Machine-learning estimates, not calculations

CuS2(100) on top of TiN(100) by ML-predicted r2SCAN+rVV10 → work of separation 1.4 J/m²
Cu(111) on top of cubic GeTe(100) by ML-predicted r2SCAN+rVV10 (remark: this method failed a lab check: work of separation) → work of separation 1.6 J/m²
FeGa3(001) on top of Ba3P4(100) by ML-predicted r2SCAN+rVV10 → work of separation 1.9 J/m²
FeNi3(110) on top of SiO2(100) [P41212] by ML-predicted r2SCAN+rVV10 (remark: this method failed a lab check: work of separation) → work of separation 2.6 J/m²
SrMg2N2(10-11) on top of PrN(100) by ML-predicted r2SCAN+rVV10 → work of separation 1.3 J/m²
Mg(0001)/wurtzite-type ZnO(11−20) interface by ML-predicted r2SCAN+rVV10 (remark: this method failed a lab check: a work of adhesion's change between two substrates) → work of separation 1.4 J/m²
ZrTe3(001) on top of Ni3Sn4(001) by ML-predicted r2SCAN+rVV10 → work of separation 1 J/m²
P6/mmm LaZn5(10-10) on P63/mmc Lu(10-10) by ML-predicted r2SCAN+rVV10 → work of separation 3 J/m²
V2AlC(0001) on top of Rb2O(111) by ML-predicted r2SCAN+rVV10 (remark: this method failed a lab check: work of separation) → work of separation 0.8 J/m²
hexagonal YSi2(10-10) on top of Sr3As4(110) by ML-predicted r2SCAN+rVV10 (remark: this method failed a lab check: work of separation) → work of separation 1.1 J/m²
FeNi(101) on top of LiPb(11-20) by ML-predicted r2SCAN+rVV10 → work of separation 2 J/m²
HoRh(110) on top of Cu2S(100) by ML-predicted r2SCAN+rVV10 (remark: this method failed a lab check: work of separation) → work of separation 2.2 J/m²